Estimates for ideal, clean interfaces

Task: estimate the ML-estimated r²SCAN+rVV10 result for cubic Mo3Ge (100) on top of fcc Ag (111).
Answer: work of separation 2.49 J/m²

Task: estimate the ML-estimated r²SCAN+rVV10 result for orthorhombic Co2Si (100) on top of rhombohedral LiPb (10-11).
Answer: work of separation 2.53 J/m²

Q: What does ML-estimated r²SCAN+rVV10 give for hexagonal NiAs (10-10) on top of hexagonal TiB2 (0001)?
A: The work of separation is 3.89 J/m².

Task: estimate the ML-estimated r²SCAN+rVV10 result for trigonal Ti2O (10-10) on top of orthorhombic SrZnO2 (001) (remark: this method failed a lab check: work of separation).
Answer: work of separation 3.96 J/m²

Q: What does ML-estimated r²SCAN+rVV10 give for WC-type MoP (0001) on top of 1T'-MoTe2 (001)?
A: The work of separation is 2.21 J/m².

Q: What does ML-estimated r²SCAN+rVV10 give for orthorhombic NiGe (011) on top of tetragonal BiOCl (001) (remark: this method failed a lab check: work of separation)?
A: The work of separation is 0.3 J/m².

Q: What does ML-estimated r²SCAN+rVV10 give for fcc Al (100) on top of cubic LuRh2 (110)?
A: The work of separation is 4.23 J/m².

Q: What does ML-estimated r²SCAN+rVV10 give for trigonal SrMg2Bi2 (0001) on top of cubic CuI (110)?
A: The work of separation is 0.49 J/m².